# Properties predicted by machine learning for materials that may not exist

P4/mbm Hf3Si2(100) on a C2/m SrBi2O4(100) substrate
functional: ML-r2SCAN+rVV10 with HSE06 band edges
remark: this method failed a lab check
Φ_Bn: 0.38 eV

P4/mmm TbBi(110) on an I4/mmm Nd2O2Te(103) substrate
functional: ML-r2SCAN+rVV10 with HSE06 band edges
remark: this method failed a lab check; 4f levels left out
Φ_Bn: 0.62 eV

Im-3m Fe(110) on a Pnma Bi2S3(100) substrate
functional: ML-r2SCAN+rVV10 with HSE06 band edges
remark: this method failed a lab check
Φ_Bn: 0.04 eV

P63/mmc Ru(10-10) on a F-43m ZnS(110) substrate
functional: ML-r2SCAN+rVV10 with HSE06 band edges
remark: this method failed a lab check
Φ_Bn: 1.15 eV

Fm-3m Co2FeGa(110) on a P21/m TiS3(001) substrate
functional: ML-r2SCAN+rVV10 with HSE06 band edges
remark: this method failed a lab check
Φ_Bn: 0.20 eV

Fddd TiSi2(010) on a P21/c BaO2H2(001) substrate
functional: ML-r2SCAN+rVV10 with HSE06 band edges
remark: this method failed a lab check
Φ_Bn: 2.20 eV

P63/mmc Mg(0001) on a Pnma Cd2GeAs4(100) substrate
functional: ML-r2SCAN+rVV10 with HSE06 band edges
remark: this method failed a lab check
Φ_Bn: 0.43 eV

P-6m2 MoC(10-10) on a F-43m NbFeSb(100) substrate
functional: ML-r2SCAN+rVV10 with HSE06 band edges
remark: this method failed a lab check
Φ_Bn: 0.53 eV

Pnma Co2Si(100) on a Fd-3m ZnGa2O4(110) substrate
functional: ML-r2SCAN+rVV10 with HSE06 band edges
remark: this method failed a lab check
Φ_Bn: 1.09 eV

Pm-3m SrMg(100) on a P63mc CdS(0001)A substrate
functional: ML-r2SCAN+rVV10 with HSE06 band edges
remark: this method failed a lab check
Φ_Bn: -0.10 eV

Pm-3m NdCd(110) on a R-3m GeSb2Te4(0001) substrate
functional: ML-r2SCAN+rVV10 with HSE06 band edges
remark: this method failed a lab check; 4f levels left out
Φ_Bn: -0.06 eV

P-3m1 Sb2Te(0001) on a C2/c GdNbO4(010) substrate
functional: ML-r2SCAN+rVV10 with HSE06 band edges
remark: this method failed a lab check; 4f levels left out
Φ_Bn: 1.32 eV

P6222 NbGe2(0001) on F-43m AlSb(110)
functional: ML-r2SCAN+rVV10 with HSE06 band edges
remark: this method failed a lab check
Φ_Bn: 0.97 eV

Pm-3m FeCo(110) on an I4/mmm Ba2HfS4(001) substrate
functional: ML-r2SCAN+rVV10 with HSE06 band edges
remark: this method failed a lab check
Φ_Bn: -0.81 eV

Fd-3m LaRu2(110) on P63/mmc LaSeF(0001)
functional: ML-r2SCAN+rVV10 with HSE06 band edges
remark: this method failed a lab check
Φ_Bn: -0.06 eV

Pm-3m ScPt(110) on a Pnma SrSnO3(010) substrate
functional: ML-r2SCAN+rVV10 with HSE06 band edges
remark: this method failed a lab check
Φ_Bn: -0.04 eV